ML-HSE06 + SOC gives Ge0.875Sn0.125/In0.875Al0.125P on Si0.34375Ge0.65625(001) (remark: this method failed a lab check) a conduction band offset of In0.875Al0.125P with respect to Ge0.875Sn0.125 of 0.13 eV.
ML-HSE06 + SOC predicts that Hg0.125Mg0.875S0.75Se0.25/In0.375Al0.5625Ga0.0625As on Si(110) (remark: this method failed a lab check) has a conduction band offset of In0.375Al0.5625Ga0.0625As with respect to Hg0.125Mg0.875S0.75Se0.25 of 0.03 eV.
ML-HSE06 + SOC gives the Al0.125Ga0.875As0.1875Sb0.8125/Al0.875Ga0.125As0.1875Sb0.8125 interface on a (110) In0.0625Al0.9375Sb substrate (remark: this method failed a lab check) a conduction band offset of Al0.875Ga0.125As0.1875Sb0.8125 with respect to Al0.125Ga0.875As0.1875Sb0.8125 of 0.72 eV.
ML-HSE06 + SOC predicts that the In0.0625Al0.9375Sb/cadmium selenide interface on a (001) InAs0.875P0.125 substrate (remark: this method failed a lab check) has a conduction band offset of CdSe with respect to In0.0625Al0.9375Sb of -1.23 eV.
ML-HSE06 + SOC predicts that the In0.125Ga0.875Sb/InAs0.25P0.375Sb0.375 interface on a (001) InP substrate (remark: this method failed a lab check) has a conduction band offset of InAs0.25P0.375Sb0.375 with respect to In0.125Ga0.875Sb of -0.60 eV.
ML-HSE06 + SOC predicts that AlAs/In0.125Ga0.875P on In0.9375Ga0.0625P(110) (remark: this method failed a lab check) has a conduction band offset of In0.125Ga0.875P with respect to AlAs of -0.41 eV.
ML-HSE06 + SOC gives the In0.6875Al0.3125As0.5625Sb0.4375/In0.875Ga0.125As interface on a (001) InAs substrate (remark: this method failed a lab check) a conduction band offset of In0.875Ga0.125As with respect to In0.6875Al0.3125As0.5625Sb0.4375 of -0.62 eV.
ML-HSE06 + SOC gives the In0.25Ga0.75As/In0.125Ga0.875As0.8125Sb0.1875 interface on a (001) InP substrate (remark: this method failed a lab check) a conduction band offset of In0.125Ga0.875As0.8125Sb0.1875 with respect to In0.25Ga0.75As of 0.11 eV.
ML-HSE06 + SOC predicts that the germanium/Ge0.96875Sn0.03125 interface on a (110) Si substrate (remark: this method failed a lab check) has a conduction band offset of Ge0.96875Sn0.03125 with respect to Ge of -0.08 eV.
ML-HSE06 + SOC gives the gallium arsenide/Hg0.375Zn0.625S0.5Te0.5 interface on a (001) GaSb substrate (remark: this method failed a lab check) a conduction band offset of Hg0.375Zn0.625S0.5Te0.5 with respect to GaAs of 0.23 eV.
ML-HSE06 + SOC predicts that the In0.5Ga0.5As/Hg0.375Zn0.1875Cd0.3125Mg0.125Se interface on a (001) InP substrate (remark: this method failed a lab check) has a conduction band offset of Hg0.375Zn0.1875Cd0.3125Mg0.125Se with respect to In0.5Ga0.5As of -0.22 eV.
ML-HSE06 + SOC gives the In0.3125Ga0.6875As/zinc selenide interface on a (001) GaAs substrate (remark: this method failed a lab check) a conduction band offset of ZnSe with respect to In0.3125Ga0.6875As of 0.42 eV.
ML-HSE06 + SOC predicts that the In0.9375Ga0.0625As0.75P0.25/aluminum antimonide interface on a (001) GaAs substrate (remark: this method failed a lab check) has a conduction band offset of AlSb with respect to In0.9375Ga0.0625As0.75P0.25 of 0.49 eV.
ML-HSE06 + SOC predicts that the Hg0.25Cd0.5625Mg0.1875Te/In0.8125Al0.1875Sb interface on a (110) CdS0.1875Te0.8125 substrate (remark: this method failed a lab check) has a conduction band offset of In0.8125Al0.1875Sb with respect to Hg0.25Cd0.5625Mg0.1875Te of -0.07 eV.
ML-HSE06 + SOC gives the gallium antimonide/In0.5Al0.25Ga0.25Sb interface on a (110) GaAs substrate (remark: this method failed a lab check) a conduction band offset of In0.5Al0.25Ga0.25Sb with respect to GaSb of -0.16 eV.
ML-HSE06 + SOC predicts that the In0.5Ga0.5As0.375P0.625/In0.25Al0.75As interface on a (001) In0.25Al0.75As substrate (remark: this method failed a lab check) has a conduction band offset of In0.25Al0.75As with respect to In0.5Ga0.5As0.375P0.625 of 0.44 eV.
ML-HSE06 + SOC gives the germanium/Zn0.1875Mg0.8125S0.875Se0.125 interface on a (001) GaAs substrate (remark: this method failed a lab check) a conduction band offset of Zn0.1875Mg0.8125S0.875Se0.125 with respect to Ge of 0.36 eV.
ML-HSE06 + SOC predicts that the Si0.34375Ge0.65625/Si0.8125Ge0.1875 interface on a (001) GaAs substrate (remark: this method failed a lab check) has a conduction band offset of Si0.8125Ge0.1875 with respect to Si0.34375Ge0.65625 of -0.44 eV.
ML-HSE06 + SOC predicts that the Al0.9375Ga0.0625As0.5625P0.4375/In0.3125Al0.6875As0.25P0.75 interface on a (001) InP substrate (remark: this method failed a lab check) has a conduction band offset of In0.3125Al0.6875As0.25P0.75 with respect to Al0.9375Ga0.0625As0.5625P0.4375 of 0.12 eV.
ML-HSE06 + SOC predicts that the Si0.25Ge0.75/Si0.9375Ge0.0625 interface on a (110) Ge substrate (remark: this method failed a lab check) has a conduction band offset of Si0.9375Ge0.0625 with respect to Si0.25Ge0.75 of -0.42 eV.
ML-HSE06 + SOC gives the In0.1875Al0.8125P/Al0.3125Ga0.6875P interface on a (001) AlP substrate (remark: this method failed a lab check) a conduction band offset of Al0.3125Ga0.6875P with respect to In0.1875Al0.8125P of 0.31 eV.
ML-HSE06 + SOC predicts that the Al0.6875Ga0.3125As0.75P0.25/In0.375Al0.625P0.75Sb0.25 interface on a (110) In0.5Al0.5As0.625P0.375 substrate (remark: this method failed a lab check) has a conduction band offset of In0.375Al0.625P0.75Sb0.25 with respect to Al0.6875Ga0.3125As0.75P0.25 of 0.08 eV.
ML-HSE06 + SOC predicts that the Cd0.9375Mg0.0625S/Hg0.375Zn0.125Mg0.5S interface on a (110) GaAs substrate (remark: this method failed a lab check) has a conduction band offset of Hg0.375Zn0.125Mg0.5S with respect to Cd0.9375Mg0.0625S of 0.05 eV.
ML-HSE06 + SOC predicts that the In0.5625Al0.4375As0.125P0.875/In0.5625Al0.4375As0.75Sb0.25 interface on a (001) InP substrate (remark: this method failed a lab check) has a conduction band offset of In0.5625Al0.4375As0.75Sb0.25 with respect to In0.5625Al0.4375As0.125P0.875 of -0.26 eV.